formula  space group  system  functional  remark  ε(1−/0) − Ev [eV]
Eu1 K3 O7 Si2  P6₃/mmc  Li substituting for Eu (LiEu)  ML-DFT-HSE06  further charges may be stable  0.8